Estimates for ideal, clean interfaces

When LuRh$_2$ (100) [Fd-3m] with a TbMg (110) [Pm-3m] overlayer is calculated with ML-predicted r2SCAN+rVV10, the work of separation is 3.22 J/m². When Nb$_3$Au (110) [Pm-3n] with a BaPd (010) [Cmcm] overlayer is calculated with ML-predicted r2SCAN+rVV10, the work of separation is 1.67 J/m². When CaAgP (10-10) [P-62m] with a Cs$_2$PbCl$_6$ (111) [Fm-3m] overlayer is calculated with ML-predicted r2SCAN+rVV10, the work of separation is 1.63 J/m². We ran ML-predicted r2SCAN+rVV10 on SrTe (100) [Fm-3m] with a PtTe (0001) [R-3m] overlayer (remark: this method failed a lab check: work of separation) and found that its work of separation is 0.46 J/m².